Estimated by a model fitted to DFT

{"formula": "monoclinic HfO2", "sg": "P21/c", "case": "Be_Hf-In_Hf complex", "xc": "surrogate HSE06", "binding energy for Be_Hf(+1) + In_Hf(0) → Be_Hf–In_Hf(+1) [eV]": 1.18}